SnMo2O8 (space group P-31c, No. 163)
functional: ML-DFT (r2SCAN)
electronic permittivity by r2SCAN: 3.45

BiNi2O2(PO4) (space group Pnma, No. 62)
functional: ML-hybrid DFT (HSE06)
electronic permittivity: 4.00

K2CdSiTe2Se2 (space group Fmm2, No. 42)
functional: ML-r2SCANh
electronic permittivity: 5.14

Pb2(BO3)Br (space group P321, No. 150)
functional: ML-hybrid DFT (HSE06)
electronic permittivity: 3.84

Sr2CaTe3 (space group P-3m1, No. 164)
functional: ML-r2SCAN and r2SCAN+rVV10
electronic permittivity: 5.54

Li2CrWO7 (space group Pbam)
functional: ML-hybrid DFT (HSE06)
electronic permittivity: 3.30

Hf2V2ZnPdO11 (space group P-1, No. 2)
functional: ML-hybrid DFT (HSE06)
electronic permittivity: 4.41

Ba2Cd2NAsF2 (space group P4mm, No. 99)
functional: ML-hybrid DFT (HSE06)
electronic permittivity: 5.90